# Estimates from a network trained on simulations for known or invented materials (not calculations)

* UCr3B2 (P6/mmm): ML-DFT (r2SCAN) E_form -0.2 eV per atom
* Ba3BeSn8S9O3 (P-1): ML-DFT (r2SCAN) r2SCAN-calculated ε_inf 7.2
* amorphous germanium-arsenic-antimony-tellurium (18 at.% Ge, 39 at.% As, 6 at.% Sb and 37 at.% Te): ML-r²SCAN with HSE06's shift (remark: a learned potential made the glass; this method failed a lab check) predicted Tauc gap 0.6 eV
* NbNi (P213): ML-DFT (r2SCAN) bare plasma frequency ωpl 2.8 eV
* W26S53 (P1): ML-HSEsol static dielectric constant κ 10
* cobalt-germanium-boron metallic glass (63 at.% Co, 9 at.% Ge and 28 at.% B): ML-DFT (r2SCAN) (remark: a learned potential made the glass; the modulus is about 15% above a fully relaxed glass's) E 183 GPa
* WFeB (Fmmm), (100) surface: an ML model of the study of adsorption in HSE06+D4 (starting from r²SCAN's structures) energy change on fluorine adsorption using the HSE06 hybrid functional with Grimme's D4 dispersion -1.5 eV
* C8H8Cd2N16 (P21/c), (11-1) surface: ML-r²SCAN+rVV10 E_vac − E_VBM 6.2 eV
* a-Ga-Zn-In-Si-O (cation ratio Ga:Zn:In:Si = 42:26:17:15): ML-DFT (r2SCAN) (remark: a learned potential made the glass) zero-frequency dielectric constant 11
* FeAsTe (P21/c): ML-DFT (r2SCAN) effective mass (holes) 2.6 m₀
* Pt6AlSn2 (P-62m): ML-DFT (r2SCAN) predicted electronic band gap 0.0 eV
* InP0.0625As0.9375/GaAs (substrate: InP(001)): ML-HSE06 with spin–orbit coupling (remark: this method failed a lab check) VBO (InAs0.9375P0.0625 − GaAs) 0.0 eV